Q: What does ML-DFT (r2SCAN) give for Th₃Zr₈PtO₂₃ (#2) (300 K)?
A: The phonon thermal conductivity (κph) is 4.6 W m⁻¹ K⁻¹.

Task: estimate the ML-DFT (r2SCAN) result for potassium tetrahydridozincate (#62).
Answer: effective longitudinal optical phonon frequency 55.0 meV

Task: estimate the ML-DFT (r2SCAN) result for ZrMnFe₂B₂C₂ (#6).
Answer: real dielectric function ε1(633 nm) 4.1

Task: estimate the ML-r²SCAN shifted to the HSE06 gap result for Bi₆Mo₂O₁₅ (#37).
Answer: ideal PCE at 0.5 μm absorber thickness (direct transitions only) 0.3 %

Q: What does ML-DFT (r2SCAN) give for the MnPd₃Ag₂(1 3 1) surface (#65)?
A: The scalar surface stress ½ Tr f (positive if tensile) is 1.54 N/m.

Q: What does ML-DFT (r2SCAN) give for La6Zn2Ag8Sn7Ir4Rh2 (P-62m)?
A: The width of the hyperbolic region is 0.000 eV.

Q: What does ML-DFT (r2SCAN) give for InIr₂ (#194)?
A: The minimum unscreened plasma energy over polarizations is 3.27 eV.

Task: estimate the ML-r²SCANh result for TiAl2CuPb2O8 (P-1).
Answer: atomic volume 12.7 Å3/atom

Q: What does ML-DFT (r2SCAN) give for La₇Sc₄In₅Sn₂₁Pd₉ (#107)?
A: The minimum plasma energy ħω_p is 1.42 eV.

Task: estimate the ML-r²SCAN with HSE06 band edges result for Li substituting for Mg (Li_Mg) in Mg₂ZrO₄ (#15) (remark: further charges may be stable).
Answer: transition level ε(0/-1) measured down from the CBM 4.62 eV

Q: What does ML-r²SCAN + spin-orbit coupling give for magnesium fluorotitanate (#12)?
A: The spin-splitting parameter α of the valence band is 0.0000 eV Å.

Task: estimate the ML-DFT (r2SCAN) result for Y₃Sc₂Mg (#123).
Answer: DOS at EF 0.88 per eV per atom